Estimates, from a fitted model

compound | ML-estimated Debye temperature Θ_D [kelvin]
Ge3Rh5: 320
LaSi12Ni4: 550
Zr2Er2O7 (Fd-3m): 510
Rh15In2S15: 320
RuRh2Al: 390
KAs2Os2: 210
As2OsAu2: 210
BaY2MgO5: 460
NiGe0.8Si0.2: 390
LaNi0.1Co0.9O2.992: 410
AgZn2AlS4: 310
NaAl0.99Ga0.01Si: 380
Fe1.2Rh0.8: 360
C2FeY: 520
Al2VRe: 450
Ba2NdCd4O8: 310
LaSi3: 410
Pr2Pt: 170
La0.85Ir4As11.6Sb0.4: 320
BaTiSe: 220
Ti6Sn16Rh7: 270
H5Pd: 270
Yb5Ga3 (#193): 180
LuCr4P2: 450